Estimates, from a fitted model

For each compound: ML-estimated elastic constant c11 [GPa]; ML-estimated thermal conductivity [W/(m K)]; ML-estimated Debye temperature [K]; ML-estimated average volume per atom [Å³]
Li5P2: 90, 4.16, 600, 15.0
CrCoFe: 247, 25.8, 460, 11.7
NiB₂: 377, 49.6, 740, 7.7
Ti₃Ge: 209, 12.5, 380, 16.3
Li₃Ge₂Sb₃O₁₃: 158, 4.20, 480, 11.3
K₀.₉₄Ag₀.₀₆F: 59, 2.25, 310, 19.6
Zn0.94Au0.06: 129, 64, 290, 15.1
Pt0.8Nb0.2: 383, 24.4, 270, 15.3
CeCr (Fm-3m): 80, 8.2, 190, 22
LaCoMo: 142, 6.2, 190, 19.4
F₂: 6.3, 2.33, 160, 15.2
Ca₀.₁₂Mn₂.₄₃Al₁.₉₈Fe₀.₁₈₈Si₃Ni₀.₂₈₂O₁₂: 309, 4.39, 730, 9.8
Tl₃PO₃: 47.1, 0.90, 150, 19.8
SmHSe: 156, 3.48, 320, 17.8
Ba₂MgNb₂O₉Sr: 230, 1.81, 450, 13.6
Ni5Si3: 278, 20.7, 460, 11.3